cesium lanthanum tantalum oxide (CsLaTa₂O₇) (space group #123) was studied in ML-r²SCAN (remark: without LO-TO splitting), where its highest optical phonon frequency at Γ equals 931 1/cm. Oxygen on the indium site in indium aluminum oxide (InAlO₃) (space group #36) was studied in ML-r2SCAN+rVV10 with HSE06 band edges (remark: further charges may be stable), where its (0/−) defect level above the top of the valence band equals 2.25 eV. silver titanium fluoride (Ag₃TiF₇) (space group #8) was studied in ML-r²SCAN, where its optical permittivity ε_opt equals 3.33. Within ML-r²SCAN, Bi2Al2Cd (space group Immm) is found to have a rigidity modulus of 13.7 GPa.